Learned estimates of DFT results for possibly hypothetical materials (not simulated directly):

With ML-r²SCAN, we obtain for Co<sub>6</sub>FeLa [P4/mmm] an absorption cross section per particle volume (C<sub>abs</sub>/V) for a small sphere immersed in water, 400 to 700 nm of 13.7 μm²/μm³. Calculations on Ag<sub>3</sub>Fe<sub>15</sub>Mn<sub>10</sub>Ge<sub>2</sub>S<sub>40</sub> [Pm] with ML-r²SCAN yield an absorption cross section per particle volume (C<sub>abs</sub>/V) for a small sphere immersed in water, 400 to 700 nm of 13.5 μm²/μm³. With ML-r²SCAN, we obtain for Ga<sub>4</sub>PtMg<sub>3</sub> [P4/mmm] an absorption cross section per particle volume (C<sub>abs</sub>/V) for a small sphere immersed in water, 400 to 700 nm of 11.9 μm²/μm³. Calculations on Ni<sub>4</sub>Ga<sub>4</sub>Dy [P6<sub>3</sub>/mmc] with ML-r²SCAN yield an absorption cross section per particle volume (C<sub>abs</sub>/V) for a small sphere immersed in water, 400 to 700 nm of 17.7 μm²/μm³.